# A fitted model's guesses for possibly hypothetical materials (not first-principles results)

According to ML-r2SCAN, Si32.6Al4O47.5N15.8 glass (remark: a learned potential made the glass) has a static k value of 5.24.
At the ML-r2SCAN level, amorphous In69Hf19P12 oxide (remark: a learned potential made the glass) shows a static k value of 15.2.
According to ML-r2SCAN, Sn19.5In10.5Ga3.6Al2.5O63.9 glass (remark: a learned potential made the glass) has a static k value of 14.5.
According to ML-r2SCAN, Te21Ti12.3O66.7 glass (remark: a learned potential made the glass) has a static k value of 24.2.
At the ML-r2SCAN level, Ta24.7La5.4O69.9 glass (remark: a learned potential made the glass) shows a static k value of 19.5.
At the ML-r2SCAN level, Zn23.5Sn9.9Si7.8O58.8 glass (remark: a learned potential made the glass) shows a static k value of 11.7.
According to ML-r2SCAN, La33.2Lu6.8O60 glass (remark: a learned potential made the glass) has a static k value of 24.5.
At the ML-r2SCAN level, amorphous Zn44Sn5Se41Te10 (remark: a learned potential made the glass) shows a static k value of 15.1.